# Properties predicted by machine learning for possibly hypothetical materials (not simulated directly)

| Formula | Symmetry | System | Theory | Formation energy [eV] |
|---|---|---|---|---|
| Ba2CaSn2Si2Se | No. 46 | neutral V_Se center, Se-rich chemical potentials | ML-r²SCAN+rVV10 | 4.58 |